Estimated by a model fitted to DFT

When substitutional Ba on the Hf site and As substituting for Hf side by side in monoclinic HfO2 is calculated with ML-estimated HSE06, the fixed-charge binding energy for As_Hf(+1) + Ba_Hf(-2) → As_Hf–Ba_Hf(-1) is 1.37 eV.

We ran surrogate HSE06 on Sn in place of one Ga atom beside a P atom occupying a N site in wurtzite GaN [P63mc] and found that its binding energy for all-neutral constituents is -0.06 eV.